Machine-learning estimates, not calculations

Within surrogate r2SCAN+rVV10, a RbSmO2(10-14)/Sr2GeSe4(100) stack is found to have a work of separation of 0.6 J/m².
Within surrogate r2SCAN+rVV10, Imm2 Cu2SnTe3(010) on P42/mnm Ti2N(111) is found to have a work of separation of 2.4 J/m².